1. Ga2Ni8Se in P4/mmm, (113)-oriented surface: ML-DFT (r2SCAN) surface energy 1.59 J m⁻²